Surrogate-model predictions

ML-predicted r2SCAN+rVV10 gives Cu(111) on VC(110) (rock salt structure) (remark: this method has passed no lab check, and failed one on pairs that react) a work of separation of 3.71 J/m². ML-predicted r2SCAN+rVV10 predicts that Pm-3m TiIr3(110) on P63/mmc Ti(0001) has a work of separation of 6.26 J/m². ML-predicted r2SCAN+rVV10 predicts that cubic ZrRu(110)/tetragonal CuAu(101) has a work of separation of 3.38 J/m². ML-predicted r2SCAN+rVV10 predicts that I4/mmm Pt2Si(100) on Pnma LaScO3(001) (remark: this method failed a lab check: work of separation) has a work of separation of 1.71 J/m². ML-predicted r2SCAN+rVV10 predicts that Au(001) on top of SrO-terminated cubic perovskite-structured SrTiO₃(001) (remark: this method failed a lab check: a work of adhesion's change between two substrates) has a work of separation of 0.85 J/m². ML-predicted r2SCAN+rVV10 gives pyrochlore Bi₂Ir₂O₇(100)/cubic YIr₂(100) a work of separation of 4.39 J/m². ML-predicted r2SCAN+rVV10 predicts that cubic VH₂(111)/orthorhombic BaAg₂(011) has a work of separation of 1.16 J/m². ML-predicted r2SCAN+rVV10 gives β-Mg₂Si(111)/rhombohedral Bi₂Te₃(0001) a work of separation of 0.66 J/m². ML-predicted r2SCAN+rVV10 gives orthorhombic CaSO₄(010)/cubic Rb₂PtCl₆(100) a work of separation of 0.23 J/m². ML-predicted r2SCAN+rVV10 gives face-centered cubic Pd(111)/orthorhombic RbO(011) (remark: this method failed a lab check: work of separation) a work of separation of 0.66 J/m². ML-predicted r2SCAN+rVV10 gives cubic HoTl(110)/tetragonal Mo₂N(101) a work of separation of 3.46 J/m². ML-predicted r2SCAN+rVV10 gives Sr(111) on top of SiC(110) (zinc blende type) (remark: this method failed its lab check) a work of separation of 2.01 J/m².